Surrogate-model predictions

gallium mononitride, interstitial Ga neighboring a Fe dopant on a Ga site | estimated HSE06 | pair binding energy (> 0 is attractive) for neutral defects 2.39 eV